# Machine-learning estimates (not calculations)

Q: What does ML-RPBE give for the (001) surface plane of SrIn [Cmcm, #63]?
A: The adsorption energy of H by RPBE is -0.32 eV.

Task: estimate the ML-r2SCAN meta-GGA result for the (001) surface plane of SmPdGa [Pnma, #62].
Answer: adsorption energy of S by r2SCAN -2.93 eV

Task: estimate the ML model of the study of adsorption in HSE06 (starting from r2SCAN's structures) result for the (101) surface of Al27As25N2 [P1].
Answer: adsorption energy of F by HSE06 -1.24 eV

Q: What does ML-RPBE give for the (100) surface plane of MgIn4GaSn2 [Pm-3m, #221]?
A: The adsorption energy of H by RPBE is 0.40 eV.

Task: estimate the ML model of the study of adsorption in HSE06+D4 (starting from r2SCAN's structures) result for the (021) surface plane of Ca9Zr20N30 [Pmm2, #25].
Answer: adsorption energy of Cl by HSE06+D4 -2.55 eV

Q: What does an ML model of the study of adsorption in HSE06 (starting from r2SCAN's structures) give for the (001) surface plane of Os2TiSn [Pmc2_1, #26]?
A: The adsorption energy of H by HSE06 is -0.91 eV.

Q: What does ML-RPBE give for the (001) surface plane of RuAu4B [P4/mmm, #123]?
A: The adsorption energy of HCOO by RPBE is -0.08 eV.

Task: estimate the ML-RPBE result for the (10-1) surface plane of PrHf4N6 [C2/m, #12].
Answer: adsorption energy of H by RPBE -0.09 eV

Q: What does ML-RPBE give for the (21-30) surface plane of U2Cr18P11 [P-62m, #189]?
A: The adsorption energy of H by RPBE is -0.79 eV.

Q: What does ML-RPBE give for the (010) surface of LaScC2 [Pm]?
A: The adsorption energy of O by RPBE is -2.63 eV.

Q: What does ML-r2SCAN meta-GGA give for the (001) surface plane of dimolybdenum carbide [I4/mcm, #140]?
A: The adsorption energy of OH by r2SCAN is -1.43 eV.

Q: What does ML-r2SCAN meta-GGA give for the (010) surface of Rh8Zn5Si4 [Cmmm]?
A: The adsorption energy of CO by r2SCAN is -1.27 eV.

Task: estimate the ML-r2SCAN meta-GGA result for the (10-10) surface plane of Ca3Au4Al4 [P-62m, #189].
Answer: adsorption energy of H2O by r2SCAN -0.93 eV

Task: estimate the ML model of the study of adsorption in HSE06+D4 (starting from r2SCAN's structures) result for the (0001) surface of SnP2O6 [P-31m].
Answer: adsorption energy of H by HSE06+D4 1.32 eV

Task: estimate the ML-r2SCAN meta-GGA result for the (100) surface plane of Al2SiS [I-42d, #122].
Answer: adsorption energy of COOH by r2SCAN -1.36 eV

Task: estimate the ML-RPBE result for the (10-11) surface plane of ZrV [P-6m2, #187].
Answer: adsorption energy of H by RPBE -0.95 eV

Q: What does an ML model of the study of adsorption in HSE06 (starting from r2SCAN+rVV10's structures) give for the (021) surface plane of Cs4AsF3 [Cmcm, #63]?
A: The adsorption energy of H by HSE06 is -0.04 eV.

Q: What does ML-RPBE give for the (0001) surface plane of copper monosulfide [P3m1, #156]?
A: The adsorption energy of O by RPBE is 1.83 eV.

Task: estimate the ML-RPBE result for the (110) surface plane of BeCd2ZnTe4 [I-4, #82].
Answer: adsorption energy of N by RPBE 1.47 eV

Task: estimate the ML model of the study of adsorption in HSE06+D4 (starting from r2SCAN's structures) result for the (10-12) surface plane of Ca2BaO3 [P-3m1, #164].
Answer: adsorption energy of OH by HSE06+D4 1.13 eV

Task: estimate the ML-RPBE result for the (103) surface plane of CaMg4Sc19In6Co4 [Immm, #71].
Answer: adsorption energy of H by RPBE -0.93 eV

Task: estimate the ML-r2SCAN meta-GGA result for the (01-15) surface plane of CuPt4S8 [R-3m, #166].
Answer: adsorption energy of CH3 by r2SCAN 0.18 eV

Task: estimate the ML model of the study of adsorption in HSE06+D4 (starting from r2SCAN's structures) result for the (0001) surface plane of Sc2NbN3 [P6_3/mmc, #194].
Answer: adsorption energy of H2O by HSE06+D4 -1.61 eV

Q: What does ML-RPBE give for the (11-1) surface plane of FeTaTe2 [Cm, #8]?
A: The adsorption energy of N by RPBE is 0.54 eV.

Q: What does ML-r2SCAN meta-GGA give for the (111) surface of NiY [Fd-3m]?
A: The adsorption energy of NH3 by r2SCAN is -0.86 eV.

Q: What does ML-RPBE give for the (001) surface plane of In5Mn4 [I4/mmm, #139]?
A: The adsorption energy of O by RPBE is 0.41 eV.

Task: estimate the ML model of the study of adsorption in HSE06 (starting from r2SCAN's structures) result for the (001) surface of VNi4Pt4 [I4/mmm].
Answer: adsorption energy of CO by HSE06 -1.58 eV

Task: estimate the ML model of the study of adsorption in HSE06 (starting from r2SCAN+rVV10's structures) result for the (103) surface plane of CaNi2As2 [I4/mmm, #139].
Answer: adsorption energy of CO by HSE06 -1.02 eV

Task: estimate the ML-RPBE result for the (103) surface plane of Y6Ni2Ga [Immm, #71].
Answer: adsorption energy of O by RPBE -3.32 eV

Q: What does ML-RPBE give for the (010) surface plane of Li2Ac2HgGeTe6Se [Cm, #8]?
A: The adsorption energy of N by RPBE is 1.37 eV.

Task: estimate the ML-r2SCAN meta-GGA result for the (100) surface plane of platinum dioxide [Fd-3m, #227].
Answer: adsorption energy of H by r2SCAN -1.41 eV

Task: estimate the ML-RPBE result for the (110) surface plane of zinc silicon arsenide [I-42d, #122].
Answer: adsorption energy of H by RPBE 0.00 eV